Machine-learning estimates, not calculations

Task: estimate the ML-r2SCAN result for the -1 state of the Br interstitial in WSe2 (bulk 2H).
Answer: migration enthalpy 1.24 eV

Task: estimate the estimated r2SCAN result for Pd migration by the interstitial mechanism in WS2 (P63/mmc) (bulk 2H, charge 0).
Answer: energy barrier for diffusion (excluding formation) 0.84 eV

Q: What does ML-r2SCAN give for Au(i) carrying total charge +1 in ZnSe (F-43m) (zinc-blende)?
A: The kinetic barrier to long-range diffusion is 0.49 eV.

Q: What does ML-predicted HSE06 give for the +2 state of S(i) in wurtzite GaN?
A: The migration energy is 1.38 eV.

Q: What does ML-HSE06 give for Si on O moving with a neighbouring V_O with charge -2 in HfO2 (P21/c) (monoclinic)?
A: The rate-limiting migration barrier is 3.4 eV.

Task: estimate the ML-estimated r2SCAN result for S migration by the vacancy mechanism in SnO (P4/nmm) (tetragonal, on O's site, paired with a vacancy of O, charge 0).
Answer: energy barrier for diffusion (excluding formation) 2 eV

Q: What does ML-estimated r2SCAN give for O on the Cu site paired with a Cu vacancy in fcc Cu?
A: The kinetic barrier to long-range diffusion is 0.77 eV.

Q: What does ML-r2SCAN give for the -2 state of the interstitial Se atom in CdTe (F-43m) (zinc-blende)?
A: The kinetic barrier to long-range diffusion is 1.02 eV.

Task: estimate the ML-r2SCAN result for H on interstitial sites carrying total charge +1 in BAs (zinc-blende).
Answer: rate-limiting migration barrier 0.59 eV

Q: What does ML-predicted r2SCAN give for He(i) in fcc Ir?
A: The long-range migration barrier is 0.95 eV.

Q: What does ML-estimated r2SCAN give for interstitial Sn atoms [0] in SiC (F-43m) (3C)?
A: The rate-limiting migration barrier is 2.24 eV.

Task: estimate the estimated r2SCAN result for As in interstitial configuration carrying total charge +1 in SnO2 (P42/mnm) (rutile).
Answer: migration barrier 0.72 eV

Task: estimate the ML-r2SCAN result for migration of interstitial O in AlAs (F-43m) (zinc-blende, charge -2).
Answer: activation energy for migration 1.9 eV

Q: What does ML-r2SCAN give for migration of interstitial gold in BeO (P63mc) (wurtzite, charge +1)?
A: The activation energy for migration is 0.91 eV.

Q: What does ML-predicted r2SCAN give for Cl migration by the vacancy mechanism in Si2N2O (Cmc21) (orthorhombic, on N's site, paired with a vacancy of N, charge +3)?
A: The migration enthalpy is 4.26 eV.

Q: What does ML-estimated HSE06 give for interstitial Hf diffusion in Si (Fd-3m) (diamond-cubic, charge +2)?
A: The migration barrier is 1.88 eV.